Surrogate-model predictions

1. bromellite (BeO), P occupying one Be site as a nearest neighbour of one Zn atom in place of a host Be atom: ML-estimated HSE06 binding energy (positive if they attract) (P_Be(-1) + Zn_Be(0) → P_Be–Zn_Be(-1)) 0.58 eV
2. HfZrO4 in Pc, O_Zr-Si_Zr pair, an ordered alloy: ML-estimated HSE06 energy gain upon O_Zr(+1) + Si_Zr(0) → O_Zr–Si_Zr(+1) 1.01 eV
3. zinc-blende InP in F-43m, nearest-neighbor pair of an extra, interstitial Mn atom and W on the In site: ML-predicted HSE06 complex binding energy with E_F at the conduction band's bottom 0.88 eV
4. 4H-SiC in P63mc, Sb substituting for C beside C on the Si site: ML-HSE06 binding energy of the complex formed via C_Si(0) + Sb_C(+1) → C_Si–Sb_C(+1) 1.62 eV
5. β-Si3N4, nearest-neighbor pair of a Se_N substitution and As on the Si site: ML-predicted HSE06 energy released by the reaction As_Si(-1) + Se_N(+1) → As_Si–Se_N(0) 1.66 eV
6. beta-Ga2O3 in C2/m, nearest-neighbour pair of Li on the Ga sublattice and interstitial Ga: ML-estimated HSE06 reaction energy gain for Li_Ga(-1) + Ga_i(+3) → Li_Ga–Ga_i(+2) 3.26 eV
7. HfSiO4 in I41/amd, B substituting for Si next to Ga on the Hf site: surrogate HSE06 charge-conserving binding energy for B_Si(+1) + Ga_Hf(0) → B_Si–Ga_Hf(+1) 1 eV
8. c-In2O3, complex of a cadmium atom occupying an indium site and a tantalum atom occupying an indium site: surrogate HSE06 binding energy (positive if they attract) (Fermi level at the host's own trapped hole's level) 0.05 eV
9. hexagonal La2O3, nearest-neighbor pair of a vacant La site and a Nb_La substitution: ML-HSE06 complex binding energy, Nb_La(-1) + v_La(-3) → Nb_La–v_La(-4) -0.02 eV
10. diamond (C), Cr atom at an interstitial site beside a Co atom at an interstitial site: ML-estimated HSE06 fixed-charge binding energy (q = +2) -0.12 eV
11. rutile SnO2, nearest-neighbor pair of Sb in place of one Sn atom and Cl substituting for O: ML-estimated HSE06 binding energy, neutral complex from neutral partners -0.61 eV
12. wurtzite AlN, interstitial H paired with one Nb atom in place of a host Al atom at nearest-neighbour distance: ML-predicted HSE06 pair binding energy at total charge +1 2.27 eV
13. ferroelectric orthorhombic HfO2, S substituting for O and the Zr-on-Hf substitution side by side: estimated HSE06 neutral-state association energy 0.01 eV
14. rhombohedral LaAlO3 in R-3c, Ga on O's site next to Sr on Al's site: ML-HSE06 binding energy of the -1 complex 0.69 eV
15. diamond cubic silicon, pair made of oxygen in an interstitial position and vanadium in an interstitial position: ML-estimated HSE06 E_bind for Oᵢ⁰ + vanadiumᵢ⁰ → (Oᵢ-vanadiumᵢ)⁰ (positive means attraction) 0.66 eV
16. wurtzite GaN, nearest-neighbour pair of Cu at a site normally held by Ga and As substituting for N: ML-HSE06 binding energy at E_F = the valence band's top 2.07 eV
17. bixbyite Y2O3, substitutional zinc on the yttrium sublattice beside germanium substituting for yttrium: ML-predicted HSE06 complex binding energy, Ge_Y(+1) + Zn_Y(+1) → Ge_Y–Zn_Y(+2) 0.65 eV
18. 2H-WSe2, Ca occupying one W site adjacent to one Na atom in place of a host W atom: ML-estimated HSE06 binding energy (positive if they attract) (Ca_W(0) + Na_W(0) → Ca_W–Na_W(0)) 2.09 eV
19. α-quartz SiO2, Al on Si's site next to Y on Si's site: surrogate HSE06 charge-conserving binding energy for Al_Si(-1) + Y_Si(0) → Al_Si–Y_Si(-1) 0.6 eV
20. monoclinic ZrO2, single Cd atom replacing Zr paired with C substituting for Zr at nearest-neighbour distance: ML-estimated HSE06 complex binding energy for total charge +3 1.11 eV
21. wurtzite OZn, pair made of a nitrogen dopant on an oxygen site and a vanadium interstitial: estimated HSE06 hybrid DFT binding energy of the complex (N(O) (q = 0) + vanadium(i) (q = +2) -> (N(O)–vanadium(i)) (q = +2), positive if bound) 2.09 eV
22. theta-Al2O3 in C2/m, Hf on Al's site next to W on Al's site: ML-predicted HSE06 binding energy (positive if they attract) (between neutral defects) 0.99 eV
23. zinc-blende GaP, nitrogen replacing a phosphorus atom beside fluorine in place of one phosphorus atom: ML-HSE06 binding energy for F_P(0) + N_P(0) → F_P–N_P(0) 0.43 eV
24. zinc-blende ZnS, nearest-neighbor pair of F in place of one S atom and Cu in place of one Zn atom: ML-predicted HSE06 binding energy of the neutral pair 3.11 eV